ML-DFT-HSE06 gives the (101) surface of Zn3Al2O6 [I4/mmm] (from the bulk band edges) an IP of 6.69 eV.
ML-DFT-r2SCAN predicts that amorphous (SiO2)0.779(La2O3)0.163(SrO)0.058 (remark: a learned potential made the glass) has an estimated electronic gap counting tail states of 4.53 eV.